# Estimates from a network trained on simulations for possibly hypothetical materials (not first-principles results)

| compound | space group | method | average electron effective mass [m₀] |
|---|---|---|---|
| orthorhombic SrZn(AsO4)(OH) | P2_12_12_1 | ML-r2SCAN | 0.41 |
| monoclinic LiNi2IO6 | P2_1/c | ML-r2SCAN | 0.72 |